{"compound": "cubic Tb3Sb5O12", "space_group": "I-43m, No. 217", "method": "ML-r2SCAN", "valence-band hole effective mass [m_0]": 6.1}